Cu₂MgGeTe₄ (I4̄2m), Cu-site Ca; ML-HSE06 hybrid DFT (remark: further charges may be stable); charge-state transition level (+1/0) under the CBM: 0.02 eV